LaPtBi2 in P4/nmm, (102) surface; ML-r²SCAN+rVV10; E_vac − EF: 3.87 eV
silica/Pb3Ti interface; ML-DFT (r2SCAN) (remark: a learned potential made the glass); work per unit area to separate the interface without relaxation: 0.06 J/m²